# Approximate values from a learned model for known or invented materials

Compound & Symmetry & Case & Theory & Remark & Acceptor level (0/−) above E$_{v}$ [eV] \\
\hline
BiCu6Si2S8 & Pbcm & Cu on Si's site & ML-r2SCAN with HSE06 band edges & further charges may be stable & 0.60 \\